Estimated by a model fitted to DFT

We ran ML-predicted r²SCAN+rVV10 on P21/m V2O5(001) on Fm-3m Rb2PbCl6(111) and found that its work of separation per unit area is 0.18 J m⁻².
When fcc Co(111) on an ε-GaSe(0001) substrate is calculated with ML-predicted r²SCAN+rVV10 (remark: this method failed a lab check: work of separation), the work of separation per unit area is 0.73 J m⁻².
We ran ML-predicted r²SCAN+rVV10 on Nb2AlC(0001) on a cubic TaN(100) substrate and found that its work of separation per unit area is 3.95 J m⁻².
We ran ML-predicted r²SCAN+rVV10 on NbTe4(100) on a δ-NbN(100) substrate and found that its work of separation per unit area is 0.94 J m⁻².
When P-3m1 Ni2In3(0001) on P-3m1 Co2AlSi2(0001) is calculated with ML-predicted r²SCAN+rVV10, the work of separation per unit area is 2.03 J m⁻².
When PdHg(110) on an AlB2(0001) substrate is calculated with ML-predicted r²SCAN+rVV10, the work of separation per unit area is 2.72 J m⁻².
When CrB4(100) on a MgSe(100) substrate is calculated with ML-predicted r²SCAN+rVV10 (remark: this method failed a lab check: work of separation), the work of separation per unit area is 2.4 J m⁻².
When ZnO(11-20) on a CaHBr(001) substrate is calculated with ML-predicted r²SCAN+rVV10, the work of separation per unit area is 0.62 J m⁻².
When CuAu(001) on a Ge2As2Te5(0001) substrate is calculated with ML-predicted r²SCAN+rVV10 (remark: this method failed a lab check: work of separation), the work of separation per unit area is 1.5 J m⁻².
We ran ML-predicted r²SCAN+rVV10 on YScO3(001) on a perovskite CaSnO3(001) substrate and found that its work of separation per unit area is 3.52 J m⁻².
When Cu3Ge(100) on a TaN(10-10) [P-62m] substrate is calculated with ML-predicted r²SCAN+rVV10, the work of separation per unit area is 2.91 J m⁻².
We ran ML-predicted r²SCAN+rVV10 on MnF2(100) on a CdAs2(100) substrate and found that its work of separation per unit area is 0.39 J m⁻².
We ran ML-predicted r²SCAN+rVV10 on Cu(100) on a BaTiF6(01-12) substrate (remark: this method failed a lab check: work of separation) and found that its work of separation per unit area is 0.47 J m⁻².
We ran ML-predicted r²SCAN+rVV10 on I4/mmm MoSi2(110) on Fd-3m HfW2(111) and found that its work of separation per unit area is 5.04 J m⁻².
When I-42m Cu2HgGeS4(110) on Cc Cu2SnS3(010) is calculated with ML-predicted r²SCAN+rVV10, the work of separation per unit area is 1.39 J m⁻².
We ran ML-predicted r²SCAN+rVV10 on Ta2C(10-10) on a cubic GeTe(100) substrate (remark: this method failed a lab check: work of separation) and found that its work of separation per unit area is 3.43 J m⁻².
We ran ML-predicted r²SCAN+rVV10 on Zr(0001) on a Ni3Se2(10-11) substrate and found that its work of separation per unit area is 3.11 J m⁻².
We ran ML-predicted r²SCAN+rVV10 on CoSi(100) on a Li(100) substrate and found that its work of separation per unit area is 2.11 J m⁻².
We ran ML-predicted r²SCAN+rVV10 on YCo5(10-10) on a NdOCl(001) substrate (remark: this method failed a lab check: work of separation) and found that its work of separation per unit area is 0.77 J m⁻².
We ran ML-predicted r²SCAN+rVV10 on I4/mcm Ta2Si(112) on P6322 BaAl2O4(10-10) (remark: this method failed a lab check: work of separation) and found that its work of separation per unit area is 2.52 J m⁻².
We ran ML-predicted r²SCAN+rVV10 on R-3m PtCoO2(0001) on Im-3m Fe(110) and found that its work of separation per unit area is 5.94 J m⁻².
When Zr(0001) on an AcH2(110) substrate is calculated with ML-predicted r²SCAN+rVV10, the work of separation per unit area is 1.82 J m⁻².
We ran ML-predicted r²SCAN+rVV10 on HfIr3(100) on a BaSnF6(01-12) substrate (remark: this method failed a lab check: work of separation) and found that its work of separation per unit area is 1.84 J m⁻².
We ran ML-predicted r²SCAN+rVV10 on Na(110) on a Hf3Te2(001) substrate and found that its work of separation per unit area is 0.57 J m⁻².